Estimates, from a fitted model

# ML-estimated band gap [electron volts]; ML-estimated melting point [kelvin]; ML-estimated highest phonon frequency [THz]; ML-estimated characteristic Debye temperature [kelvins]
Ba2YAg5O6 is 2.16, 1437, 17, 246
C8MgNi2P2 is 1.92, 1205, 47, 479
BaCaTm4P2O13 is 6.61, 2003, 31, 430
Ca6LuSb2N3 is 1.22, 1805, 13, 365
Cs2SnI5Cl is 1.48, 714, 6.5, 101
Gd2Mg3P6S2O19 is 5.34, 1335, 35, 465
S0.15Se0.85Sr is 3.74, 2192, 5.7, 266
Hg0.08Cd0.92Ag2P2Se6 is 1.94, 863, 14, 170
KNaLaSbO5 is 4.15, 1671, 22, 374
HgO0.99S0.01 is 2.19, 854, 18, 144
InAs0.95Sb0.05 is 0.36, 1106, 6.6, 243
AgTl2Se3I (F-43m, cubic) is 1.33, 704, 6.2, 123
CaCoAsCsO5 is 3.01, 1458, 27, 325
Rb2Si3(SbS5)2 is 2.62, 888, 17, 211
LaFeTeO is 1.20, 1750, 14, 237
B6Sb (R-3m, rhombohedral) is 2.89, 2155, 31, 840
Lu0.9Tm0.1VO4 is 3.73, 2028, 27, 409
Ba2ScVO6 is 2.54, 2189, 24, 498
Li2Ga2SiS6 (Cc, monoclinic) is 4.05, 1170, 16, 335
AgAl0.97Y0.03Te2 is 2.23, 1113, 9.5, 183
Te0.6Rh0.175PbSe0.175S0.05 is 0.29, 1005, 5.3, 153
HoZn0.04Co0.96B5O10 is 4.04, 1483, 40, 728
BiCu3O6H6Br2.4Cl0.6 is 2.25, 766, 79, 258
BiTePPt2Se6 is 0.90, 949, 12, 168
Ca2FeSbO6 is 2.28, 1947, 22, 559
Cu1.75Ni0.25O is 2.41, 1441, 18, 205
Ir0.58Rh0.36Te0.02Se1.98 is 0.72, 1413, 7.8, 237
Zn0.12Hg0.88In2Se4 is 1.36, 1160, 6.6, 175
GeS0.8Se0.2 is 1.46, 874, 9.2, 260
Sn0.43Ge0.57S is 1.37, 904, 9.6, 242
CsK2As (Fm-3m, cubic) is 1.01, 881, 3.6, 159
LiZn2GaSe4 is 2.87, 1349, 10, 269